# Estimates from a network trained on simulations

Calculations on the (100) face of Ba₃SI₃Br (P2₁/m) (from the bulk band edges) with ML-hybrid DFT (HSE06) yield an E_vac − E_VBM of 6.34 eV.